According to ML-r²SCAN+rVV10, a (01-12)-oriented surface of Ca2N2SnTe (P-3m1) has an ionisation energy of 3.85 eV.